Machine-learning estimates, not calculations

We ran ML-predicted r2SCAN+rVV10 on Pm-3m YbIn(110) on I41/amd Sn(101) and found that its work of separation (WoS) is 1.62 J m⁻².

We ran ML-predicted r2SCAN+rVV10 on RuAl (111) deposited on SnSe2 (0001) (remark: this method failed a lab check: work of separation) and found that its work of separation (WoS) is 2.78 J m⁻².

We ran ML-predicted r2SCAN+rVV10 on TmTl (100) deposited on K2SO4 (001) (remark: this method failed a lab check: work of separation) and found that its work of separation (WoS) is 0.71 J m⁻².

We ran ML-predicted r2SCAN+rVV10 on Sn (110) deposited on Ru5Si3 (010) and found that its work of separation (WoS) is 2.89 J m⁻².

We ran ML-predicted r2SCAN+rVV10 on K2PdCl4 (201) deposited on BaZrO3 (110) and found that its work of separation (WoS) is 0.45 J m⁻².

We ran ML-predicted r2SCAN+rVV10 on TiRu (111) deposited on ZrIr3 (111) and found that its work of separation (WoS) is 4.47 J m⁻².

When Rb2S5 (001) deposited on Li3Sb (100) is calculated with ML-predicted r2SCAN+rVV10, the work of separation (WoS) is 1.02 J m⁻².

We ran ML-predicted r2SCAN+rVV10 on I4/mcm Ta2Si(112) on P-62m TaN(11-20) and found that its work of separation (WoS) is 3.35 J m⁻².